Estimates for ideal, clean interfaces

At the surrogate r2SCAN+rVV10 level, the I4/mmm NbGa₃(101)/P4/mbm Nb₃Si₂(100) interface shows an ideal work of separation of 3.7 J/m².